Ba1 Ge2 O10 Te2 (space group #14)
functional: ML-r2SCAN+U and HSE06
static dielectric constant ε0: 12.8

LuCoSeO6 (space group Fddd)
functional: ML-r2SCAN+U
optical permittivity ε_opt: 4.84

Ca3 Ho1 S8 Sc1 Si1(201̄) surface (space group #14)
functional: ML-r²SCAN
remark: 4f levels left out
ionization potential (IP): 5.60 eV

Sr4Mn3O10 (space group Cmce), (010) surface, from the bulk band edges
functional: ML-r2SCAN+U
ionization potential (IP): 4.35 eV

Cd3 Nd1 O32 Sb12 (space group #1)
functional: ML-HSE
formation enthalpy: -1.40 eV per atom

Au1 N1 Ti1 (space group #59)
functional: ML-r²SCAN
modulus of rigidity (G): 52 GPa

amorphous As₃₈Sb₂₆Se₃₆
functional: an ML model of a learned potential
mass density: 4.98 g/cm^3

Al8 Cu10 Mn9 (space group #8)
functional: ML-r²SCAN
modulus of rigidity (G): 61 GPa

NbIr on top of silicon(001)
functional: ML-r2SCAN with HSE06 band edges
remark: this method failed a lab check
n-type barrier height: 0.49 eV

In2 Ir1 Sr6(111) surface (space group #14)
functional: an ML model of the study of adsorption in HSE06 (starting from r2SCAN+rVV10's structures)
S adsorption energy (HSE06): -3.03 eV

Cl4 Hg1 Na2 (space group #62)
functional: ML-r²SCAN
hole effective mass mp*: 3.9 m0

amorphous 40Al₂O₃·46.2SiO₂·13.8Y₂O₃
functional: ML-HSE
remark: a learned potential made the glass
predicted Eg including tail states: 5.55 eV